# Estimates from a network trained on simulations for materials that may not exist (not first-principles results)

Task: estimate the ML-HSE06 with spin–orbit coupling result for the junction between InGaAs (In content 6.25%) and In0.4375Al0.375Ga0.1875As grown on InP(001) (remark: this method failed a lab check).
Answer: electron barrier from the first layer into the second 0.2 eV

Task: estimate the ML-HSE06 with spin–orbit coupling result for Hg0.4375Cd0.1875Zn0.375Te/Hg0.4375Cd0.5625Te on CdTe(001) (remark: this method failed a lab check).
Answer: electron barrier from the first layer into the second -0.1 eV